MoTe₂(0001) (P6₃/mmc)/MoSe₂(0001) (P6₃/mmc) interface
functional: ML-r2SCAN+rVV10
shortest distance across: 3.7 Å